Approximate values from a learned model.

| Compound | Space group | System | Method | Remark | Result |
|---|---|---|---|---|---|
| InAlTeO<sub>6</sub>(2-1-12) | P312, No. 149 | - | ML-r²SCAN+rVV10 | - | surface formation energy 1.73 J/m^2 |
| HfSb<sub>2</sub>S<sub>6</sub> | C2/m, No. 12 | - | ML-DFT (r2SCAN) | - | formation energy -0.71 eV/atom |
| ZnGeN2 | Pna21 | N vacancy | ML-r²SCAN with HSE06 band edges | further charges may be stable | (0/-1) thermodynamic transition level above the valence band edge 3.04 eV |
| Sn (tin) | Fd-3m, No. 227 | dilute-limit Al incorporation | ML-DFT (r2SCAN) | - | solution energy relative to the elemental solute 0.39 eV |
| RbSbSe<sub>2</sub> | Pbca, No. 61 | I<sub>Se</sub> | ML-r²SCAN+rVV10 with HSE06 band edges | further charges may be stable | (+1/0) thermodynamic transition level above the valence band edge 1.25 eV |
| β-AlGaO<sub>3</sub>/β-Al<sub>0.25</sub>In<sub>0.25</sub>Ga<sub>1.5</sub>O<sub>3</sub> heterojunction grown on β-In<sub>0.25</sub>Ga<sub>1.75</sub>O<sub>3</sub>(−201) | - | - | an ML model of a dielectric-dependent hybrid with spin–orbit coupling | this method failed a lab check | conduction-band edge of β-Al<sub>0.25</sub>In<sub>0.25</sub>Ga<sub>1.5</sub>O<sub>3</sub> above that of β-AlGaO<sub>3</sub> -0.65 eV |
| La<sub>2</sub>ZnPtO<sub>6</sub> | P2<sub>1</sub>/c, No. 14 | Yb<sub>La</sub> | ML-r²SCAN with HSE06 band edges | further charges may be stable | (0/-1) thermodynamic transition level above the valence band edge 2.58 eV |
| GaTaO<sub>4</sub> (gallium tantalate) | C2/m, No. 12 | V<sub>O</sub> | ML-DD-RSH-CAM | further charges may be stable | (+1/0) thermodynamic transition level above the valence band edge 4.80 eV |
| Ag3WO3F3 | R3 | at 300 K | ML-DFT (r2SCAN) | - | isotopically pure κ<sub>ph</sub> 0.69 W/mK |
| BaBi2CuO5 | Immm | - | ML-r²SCAN+U | - | bulk modulus K 92 GPa |
| P5Sb7O | Cm | - | ML-hybrid DFT (HSE06) | - | estimated energy band gap 0.08 eV |
| RbI(110) on a SiO<sub>2</sub>(001) [P4<sub>1</sub>2<sub>1</sub>2] substrate | - | - | ML-r²SCAN+rVV10 with HSE06 band edges | - | valence-band edge of RbI above that of SiO<sub>2</sub> 2.91 eV |